ML-r2SCAN+rVV10 predicts that I4mm Pb2ZrTiO6(100) [perovskite (110)] on Ia-3 Sc2O3(100), fit 2 (remark: this method failed a lab check) has a work of separation of 2.0 J/m².
ML-r2SCAN+rVV10 predicts that Im-3m Li(100) on Pnma SrNbO3(010) (remark: this method failed a lab check) has a work of separation of 1.8 J/m².